Estimates, from a fitted model

For each compound: ML-estimated room-temperature thermal conductivity [W/(cm K)]; ML-estimated shear modulus [gigapascals]; ML-estimated volume modulus [GPa]
AgTlS2 | 0.011 14 46
CrN2 | 0.56 250 330
In5S6 | 0.011 20 47
Cd2Si | 0.074 33 63
Re3Te4Br | 0.013 16 26
SrIn2SiSe6 | 0.0058 17 36
CuCo0.98Sn1.02S4 | 0.020 34 80
AgH | 0.035 19 55
SrMg(SiO3)2 | 0.042 67 100
LiY0.61Lu0.39F4 | 0.043 36 80
InSi7 | 0.17 49 90
Sn2B2S5 | 0.016 18 29
CaMg2Co2Sb4 | 0.068 36 62
CuCr1.43Sn0.57S4 | 0.014 36 80
CsO3Ta | 0.032 40 65
LaCo4P12 | 0.09 110 150